Task: estimate the ML-RPBE result for the (001) surface of As6 Ca1 Co7 Sc2 (I-42m).
Answer: RPBE adsorption energy of CO -1.1 eV

Q: What does ML-RPBE give for the (0001) surface of B2 Mn1 O6 Sr1 (R-3)?
A: The adsorption energy of atomic nitrogen at the GGA-RPBE level is 2.8 eV.

Q: What does an ML model of the study of adsorption in HSE06 (starting from r²SCAN's structures) give for the (130) surface of MgV5Cl7 (Cmcm)?
A: The ΔE_ads(CO) at the HSE06 level is -0.8 eV.

Q: What does ML-BEEF-vdW, on RPBE's structures give for the (110) surface of Co2 Sb1 (Fm-3m)?
A: The ΔE_ads of H* (DFT, BEEF-vdW) is -0.6 eV.